Estimated by a model fitted to DFT

Within ML-estimated r2SCAN+rVV10, hexagonal Hf(10-10)/cubic CdSe(100) (remark: this method failed a lab check: work of separation) is found to have a work per unit area to separate the interface into two free surfaces of 2.62 J/m².